Estimates, from a fitted model

For each compound: ML-estimated CTE [×10⁻⁶ K⁻¹]; ML-estimated Debye temperature [K]
tin oxide (Sn4O3) | 14.5 244
Sm2SeS2 | 10.3 268
yttrium lutetium sodium oxide (Y0.5Lu1.5Na0.3O2.92) | 9.8 399
copper magnesium oxide (Cu0.67Mg0.33O) | 12.4 466
AsCl9Li2Zn | 28.2 202
calcium indium sulfide (CaIn4S7) | 12.2 256
As2Cd7O12 | 8.3 313
LiSi2PdW2 | 9.0 375
Na3I4Cl | 44.5 134
iron gallium nitride (Fe1.92Ga0.08N0.91) | 16.6 469
BaGeHfSe4 | 13.7 198
intermetallic TaAl5 | 12.1 528
Tb2Nd3Zr2Br3O10 | 10.7 331
aluminum iron oxide (Al3FeO6) | 7.3 819
SiTeO4 (I4_1/amd, No. 141) | 10.3 411
Ge6Cd5ZnN6O9 | 3.4 380